Crystal, Space group, Functional, Remark, Result
Sr2Pd2In, No. 71, ML-r²SCAN, -, bulk modulus 55 GPa
SmZn3P3, No. 194, ML-HSE06, 4f levels left out, estimated band gap 0.69 eV
amorphous Si37Ca31B18Ni14 oxide, -, ML-r2SCAN+rVV10, a learned potential made the glass, density 2.83 g/cm³
LaNiAuF8, No. 2, ML-HSE06, -, electronic permittivity 2.49